| Formula | Space group | Case | Functional | E_m [eV] |
|---|---|---|---|---|
| monoclinic MgGeTe2 | Pm | magnesium vacancy migration, ion charge: 2, path: the easiest | ML-HSE06 on a learned potential's paths | 0.9 |